# Predictions of a model fitted to DFT

MgP2O4 (P42/mbc), T/K = 300
functional: ML-DFT-r2SCAN
tunnelling contribution as a percentage of thermal conductivity: 5.2

Hg2AgYF8 (I-4m2), T/K = 300
functional: ML-DFT-r2SCAN
tunnelling contribution as a percentage of thermal conductivity: 32.2

Ga2CuSSe2 (I-4m2), T/K = 300
functional: ML-DFT-r2SCAN
tunnelling contribution as a percentage of thermal conductivity: 1.5

Bi4Sr3BaCs4 (P21212), T/K = 300
functional: ML-r2SCAN+rVV10
tunnelling contribution as a percentage of thermal conductivity: 20.8

PdBe2Se2S (P-4m2), T/K = 300
functional: ML-r2SCAN+rVV10
tunnelling contribution as a percentage of thermal conductivity: 0.4

SrNaP (P-62m), T/K = 300
functional: ML-r2SCAN+rVV10
tunnelling contribution as a percentage of thermal conductivity: 5.1

Ga2VAsSe2 (R3m), T/K = 300
functional: ML-DFT-r2SCAN
tunnelling contribution as a percentage of thermal conductivity: 0.2

YCrAsO6 (Pna21), at 300 K
functional: ML-r2SCAN+U
tunnelling contribution as a percentage of thermal conductivity: 7.5

K2Te (potassium telluride) (Fm-3m), T/K = 300
functional: ML-r2SCAN+rVV10
tunnelling contribution as a percentage of thermal conductivity: 2.8

SnScAgSeS2 (Cmcm), T/K = 300
functional: ML-r2SCAN+rVV10
tunnelling contribution as a percentage of thermal conductivity: 18.9

FeCa2Na2H8 (Pbam), T/K = 300
functional: ML-DFT-r2SCAN
tunnelling contribution as a percentage of thermal conductivity: 7.1

RbRhS2O8 (R-3), T/K = 300
functional: ML-r2SCAN+U
tunnelling contribution as a percentage of thermal conductivity: 8.3

RhLuTeO6 (P-31c), T/K = 300
functional: ML-DFT-r2SCAN
tunnelling contribution as a percentage of thermal conductivity: 2.0

CsMg2CuS4 (Cmcm), at 300 K
functional: ML-DFT-r2SCAN
tunnelling contribution as a percentage of thermal conductivity: 9.0

SnInF7 (P21), T/K = 300
functional: ML-DFT-r2SCAN
tunnelling contribution as a percentage of thermal conductivity: 26.0

Cs2BaS2O6 (R-3m), T/K = 300
functional: ML-DFT-r2SCAN
tunnelling contribution as a percentage of thermal conductivity: 24.8